Compound & Symmetry & Theory & Optical anisotropy Δn in the long-wavelength limit \\
\hline
orthorhombic GeSiSe$_4$ & #17 & ML-r²SCAN+rVV10 shifted to the HSE06 gap & 0.08 \\
As2H4C10N6O3 & P-1 & ML-r²SCAN+rVV10 shifted to the HSE06 gap & 0.4 \\